Estimated by a model fitted to DFT

LaSeF (0001) (P6₃/mmc) on a Ge₂Sb₂Te₅ (0001) (P3̄m1) substrate by ML-estimated r²SCAN+rVV10 -> work of separation 0.3 J/m²
Na(110) on Al2SiO5(101) (andalusite structure) by ML-estimated r²SCAN+rVV10 (remark: this method failed a lab check: a work of adhesion's change between two substrates) -> work of separation 0.86 J/m²